{"compound": "GeMg2 (10-10)", "space_group": "P63/mmc", "method": "ML-r2SCAN", "electron work function [eV]": 3.4}
{"compound": "Y2Pt2Al", "space_group": "P6/mmm", "method": "ML-r2SCAN", "bulk modulus [GPa]": 115}
{"compound": "La3InO6 (110)", "space_group": "Cmc21", "method": "ML-r2SCAN", "E_surf [J/m^2]": 0.9}
{"compound": "film of SnSe(010) [Cmcm] on tetragonal SnO2(100), lattice match 4", "method": "ML-r2SCAN+rVV10 with HSE06 band edges", "valence band offset (SnSe relative to SnO2) [eV]": 3.5}
{"compound": "a-Si0.68Ta0.26La0.06O2.1", "method": "an ML model of a learned potential", "density [g/cc]": 3.7}
{"compound": "Pt8In", "space_group": "I4/mmm", "system": "(105) surface", "method": "ML-r2SCAN", "electron work function [eV]": 5.3}
{"compound": "fcc elemental rhodium", "system": "Ge as a dilute alloying solute", "method": "ML-r2SCAN", "solution energy relative to the elemental solute [eV]": -0.8}
{"compound": "Cr4ZnGaSi2", "space_group": "P-6m2", "system": "(0001) surface", "method": "ML-r2SCAN", "ΔE_C* (r2SCAN) [eV]": 1.8}
{"compound": "InxAl1−xSb (x = 0.4375)/In0.5Ga0.5As0.5Sb0.5 heterojunction, strained to In0.4375Ga0.5625Sb (001)", "method": "ML-HSE06+SOC", "remark": "this method failed a lab check", "valence band offset (In0.4375Al0.5625Sb relative to In0.5Ga0.5As0.5Sb0.5) [eV]": -0.1}
{"compound": "Rh6Sn2Sb", "space_group": "P-62m", "method": "ML-r2SCAN", "shear modulus G [GPa]": 50}
{"compound": "Ag", "space_group": "Fm-3m", "system": "dilute Pd solute", "method": "ML-r2SCAN", "solution energy relative to the elemental solute [eV]": -0.2}
{"compound": "Mg2SiO4 (dimagnesium silicate)", "space_group": "I-42d", "system": "Si-on-Mg antisite", "method": "ML-r2SCAN with HSE06 band edges", "remark": "further charges may be stable", "E(1+/0) - E_VBM [eV]": 5.0}
{"compound": "HoIF2", "space_group": "C2/m", "method": "ML-r2SCAN+rVV10", "remark": "4f levels left out", "predicted VBM–CBM gap [eV]": 3.8}
{"compound": "Bi4V2O11", "space_group": "P-1", "system": "H interstitial defect", "method": "ML-r2SCAN with HSE06 band edges", "remark": "further charges may be stable", "E(1+/0) - E_VBM [eV]": 2.3}
{"compound": "stibiocolumbite (NbSbO4)", "system": "H interstitial defect, in the growth limit that most favours this defect", "method": "ML-r2SCAN with HSE06 band edges", "remark": "further charges may be stable", "defect formation enthalpy with the Fermi energy at midgap [eV]": 0.3}
{"compound": "InxGa1−xSb (x = 0.0625)/In0.9375Ga0.0625As0.8125Sb0.1875 heterojunction, strained to InP (001)", "method": "ML-HSE06+SOC", "remark": "this method failed a lab check", "valence band offset (In0.0625Ga0.9375Sb relative to In0.9375Ga0.0625As0.8125Sb0.1875) [eV]": 0.5}